Estimates, from a fitted model

ML-estimated ε_0:
Ba$_6$NaHf$_3$F$_{25}$: 9.9
Ag0.3Cs0.7AsH2O4: 6.6
Li$_2$Mg$_2$N$_3$O$_{12}$: 5.9
Sr$_3$Nb$_2$NiO$_9$: 29.5
Hg$_3$PNO$_4$: 11.0
Zr3SnSe8: 29.9
Hf$_3$PtO$_8$: 17.7
Cr$_4$La$_2$O$_{15}$ (P$\bar{1}$): 9.2
Ti$_3$O$_7$: 46.1
Ca5Ta4O15: 36.4
BaTi$_{0.7}$Ru$_{0.3}$O$_3$: 51
NiCr1.85Fe0.15O4: 11.3
Y$_{0.98}$Bi$_{0.05}$Sb$_{0.95}$O$_3$: 13.7
AgAl0.09Ga0.91O2: 11.0
Sr$_3$CaNb$_2$O$_9$: 32.8
Ge$_{0.85}$Si$_{0.15}$: 15.1
Rb$_2$MgTiO$_4$: 8.5
Sr$_2$SmTaO$_6$: 26.9
Sm$_3$FeO$_7$: 21.5
Na$_{1.74}$Ag$_{0.26}$MoO$_4$: 7.4
SmBAu2O6: 10.5
Sm$_2$Se$_4$O$_{11}$ (C2/c): 11.7
Rb2Zn3F8: 7.7
Sr$_4$PrB$_3$O$_{10}$: 11.1